Values estimated by a neural network (not simulated directly).

When trigonal Pb3Mg3(TeO6)(TaO4)2 (space group P321, No. 150) is calculated with ML-r²SCAN (remark: without LO-TO splitting), the highest zone-center phonon is 863 cm-1. We ran ML-r²SCAN on tetragonal PmP2O6Br (space group P43212, No. 96) (remark: without LO-TO splitting) and found that its highest zone-center phonon is 1269 cm-1.